At the ML-r²SCAN level, Ti3WC3 (space group Cmcm) shows an absorption cross section per particle volume (C_abs/V) for a small sphere immersed in water, 700 to 1350 nm of 5.22 μm²/μm³. According to ML-r²SCAN, tetragonal Zr5MnIr2Rh14 (space group P4/mmm, tetragonal) has an absorption cross section per particle volume (C_abs/V) for a small sphere immersed in water, 700 to 1350 nm of 3.73 μm²/μm³. At the ML-r2SCAN+rVV10 level, La6SeCl8 (space group R-3) shows an absorption cross section per particle volume (C_abs/V) for a small sphere immersed in water, 700 to 1350 nm of 14.7 μm²/μm³. At the ML-r2SCAN+rVV10 level, cubic CuAu3Te4 (space group P-43m, cubic) shows an absorption cross section per particle volume (C_abs/V) for a small sphere immersed in water, 700 to 1350 nm of 8.10 μm²/μm³. According to ML-r²SCAN, Pd6CuAl (space group P4/mmm) has an absorption cross section per particle volume (C_abs/V) for a small sphere immersed in water, 700 to 1350 nm of 4.25 μm²/μm³. At the ML-r²SCAN level, LaZrRh2 (space group P4/mmm) shows an absorption cross section per particle volume (C_abs/V) for a small sphere immersed in water, 700 to 1350 nm of 5.80 μm²/μm³. At the ML-r2SCAN+rVV10 level, monoclinic AuTeAg2 (space group C2/m, monoclinic) shows an absorption cross section per particle volume (C_abs/V) for a small sphere immersed in water, 700 to 1350 nm of 6.05 μm²/μm³. According to ML-r²SCAN, cubic CaYPdIn (space group F-43m, cubic) has an absorption cross section per particle volume (C_abs/V) for a small sphere immersed in water, 700 to 1350 nm of 10.5 μm²/μm³. At the ML-r²SCAN level, cubic W7Ta (space group Im-3m, cubic) shows an absorption cross section per particle volume (C_abs/V) for a small sphere immersed in water, 700 to 1350 nm of 4.76 μm²/μm³. According to ML-r²SCAN, tetragonal CaY2Cu4 (space group I4/mmm, tetragonal) has an absorption cross section per particle volume (C_abs/V) for a small sphere immersed in water, 700 to 1350 nm of 4.89 μm²/μm³. At the ML-r²SCAN level, RuRe2Mo2 (space group Cmcm) shows an absorption cross section per particle volume (C_abs/V) for a small sphere immersed in water, 700 to 1350 nm of 3.36 μm²/μm³. According to ML-r²SCAN, tetragonal BaMg4Zn9 (space group I4/mcm, tetragonal) has an absorption cross section per particle volume (C_abs/V) for a small sphere immersed in water, 700 to 1350 nm of 2.94 μm²/μm³.